Estimated by a model fitted to DFT

a cubic Cu(111)/orthorhombic RuAl2(111) stack was studied in ML-r2SCAN+rVV10 (remark: this method failed a lab check: work of separation), where its ideal work of separation (W_sep) equals 3 J/m².